Estimated by a model fitted to DFT

crystal & theory & remark & ideal work of separation [J/m^2] \\
\hline
yttrium dihydride (111) with a palladium ditelluride (0001) overlayer & ML-estimated r2SCAN+rVV10 & - & 1.58 \\
zirconium dihydride (101) with a TmTl(111) overlayer & ML-estimated r2SCAN+rVV10 & - & 1.8 \\
Fm-3m YSe(100) on P42/mnm MnO2(100) & ML-estimated r2SCAN+rVV10 & this method failed a lab check: work of separation & 2.87 \\
germanium monosulfide (001) with an YZn(110) overlayer & ML-estimated r2SCAN+rVV10 & this method failed a lab check: work of separation & 1.66 \\
tantalum diboride (10$\bar{1}$1) with a zirconium dodecaboride (110) overlayer & ML-estimated r2SCAN+rVV10 & - & 3.09 \\
hexagonal boron nitride (0001) with a ZrNi$_3$(0001) overlayer & ML-estimated r2SCAN+rVV10 & this method failed a lab check: work of separation & 0.55 \\
C2/c YNbO4(010) on F-43m AlP(110) & ML-estimated r2SCAN+rVV10 & - & 1.05 \\
Fd-3m Gd2Ti2O7(100) grown on I222 Ag2BaSnSe4(001) & ML-estimated r2SCAN+rVV10 & - & 0.92 \\
Zr$_2$Ni(110) with a cubic tantalum nitride (100) overlayer & ML-estimated r2SCAN+rVV10 & - & 3.26 \\
calcium peroxide (001) with an iridium monosilicide (101) overlayer & ML-estimated r2SCAN+rVV10 & this method failed a lab check: work of separation & 3.81 \\
neodymium diselenide (100) with a terbium(10$\bar{1}$1) overlayer & ML-estimated r2SCAN+rVV10 & this method failed a lab check: work of separation & 2.08 \\
Fm-3m Cu(110) on Fd-3m MgCu2(111) & ML-estimated r2SCAN+rVV10 & - & 3.06 \\
Fm-3m PbS(100) on I4/mcm RbN3(112) & ML-estimated r2SCAN+rVV10 & - & 0.27 \\
hexagonal molybdenum disulfide (0001) with a tantalum diboride (10$\bar{1}$1) overlayer & ML-estimated r2SCAN+rVV10 & this method failed a lab check: work of separation & 0.48 \\
Pm-3m TlBr(110) on Fm-3m Rb2PtCl6(110) & ML-estimated r2SCAN+rVV10 & - & 0.21 \\
Pm-3m PdCu3(110) on I-42d CuAlTe2(110) & ML-estimated r2SCAN+rVV10 & this method failed a lab check: work of separation & 1.75 \\
P4/mmm K2PdCl4(001) on Pca21 ZrO2(100) & ML-estimated r2SCAN+rVV10 & - & 0.25 \\
rhombohedral indium monoselenide (0001) with a trigonal lanthanum oxide (0001) overlayer & ML-estimated r2SCAN+rVV10 & - & 0.42 \\
thorium diselenide (001) with a zirconium trialuminide (101) overlayer & ML-estimated r2SCAN+rVV10 & this method failed a lab check: work of separation & 1.44 \\
Pmn21 Cu2ZnSiS4(110) on R-3m KErS2(10-11) & ML-estimated r2SCAN+rVV10 & - & 0.53 \\
AgMg(110)/lanthanum hexaboride (111) (calcium hexaboride type) interface & ML-estimated r2SCAN+rVV10 & this method has passed no lab check, and failed one on pairs that react & 1.54 \\
P-6m2 WC(10-11) on R-3m Y2C(0001) & ML-estimated r2SCAN+rVV10 & - & 2.82 \\
Pm-3m NbIr3(111) on Pm-3m RuAl(100) & ML-estimated r2SCAN+rVV10 & - & 5.17 \\
platinum diphosphide (100) with a titanium disilicide (010) [Cmcm] overlayer & ML-estimated r2SCAN+rVV10 & this method failed a lab check: work of separation & 2.87 \\
Fm-3m YN(100) on R-3c Al2O3(0001) & ML-estimated r2SCAN+rVV10 & - & 1.88 \\
Cr$_3$C(010) with a molybdenum(100) overlayer & ML-estimated r2SCAN+rVV10 & - & 5.95 \\
Y(0001) on MoO2(100) (tugarinovite structure) & ML-estimated r2SCAN+rVV10 & this method has passed no lab check, and failed one on pairs that react & 3.29 \\
boron subphosphide (01$\bar{1}$2) with a potassium bismuthide (0001) overlayer & ML-estimated r2SCAN+rVV10 & - & 0.6 \\
cadmium tin arsenide (110) with a cubic cadmium sulfide (110) overlayer & ML-estimated r2SCAN+rVV10 & - & 1.13 \\
hexagonal lanthanum(0001) with a molybdenum(110) overlayer & ML-estimated r2SCAN+rVV10 & - & 3.13 \\
Bi$_2$Te$_2$S(0001) with a trinickel phosphide (101) overlayer & ML-estimated r2SCAN+rVV10 & this method failed a lab check: work of separation & 0.99 \\
calcium iodide (0001) with a CaIn$_2$P$_2$(10$\bar{1}$0) overlayer & ML-estimated r2SCAN+rVV10 & - & 0.19 \\